A fitted model's guesses for materials that may not exist (not simulated directly)

Calculations on glassy InSnGaO$_{x}$ (In:Sn:Ga = 86:10:4) with ML-r²SCAN (remark: a learned potential made the glass) yield a total dielectric constant (electronic + ionic) of 15.9.
Calculations on amorphous Hf54Co30Y16 oxide with ML-r²SCAN (remark: a learned potential made the glass) yield a total dielectric constant (electronic + ionic) of 18.5.
With ML-r²SCAN, we obtain for amorphous Si85Zr15 oxynitride with 44% N (remark: a learned potential made the glass) a total dielectric constant (electronic + ionic) of 7.9.
With ML-r²SCAN, we obtain for glassy aluminum silicon oxynitride (Al$_{0.57}$Si$_{0.43}$O$_{0.67}$N$_{0.697}$) (remark: a learned potential made the glass) a total dielectric constant (electronic + ionic) of 8.6.
Calculations on glassy silicon calcium oxynitride (Si$_{0.85}$Ca$_{0.15}$O$_{0.67}$N$_{0.787}$) with ML-r²SCAN (remark: a learned potential made the glass) yield a total dielectric constant (electronic + ionic) of 8.0.
Calculations on amorphous Si72Ga28 oxide with ML-r²SCAN (remark: a learned potential made the glass) yield a total dielectric constant (electronic + ionic) of 5.03.
With ML-r²SCAN, we obtain for glassy silicon zirconium magnesium oxynitride (Si$_{0.59}$Zr$_{0.29}$Mg$_{0.12}$O$_{1.487}$N$_{0.262}$) (remark: a learned potential made the glass) a total dielectric constant (electronic + ionic) of 9.5.
With ML-r²SCAN, we obtain for glassy Si$_{0.91}$Ge$_{0.05}$Sr$_{0.04}$O$_{1.96}$ (remark: a learned potential made the glass) a total dielectric constant (electronic + ionic) of 4.32.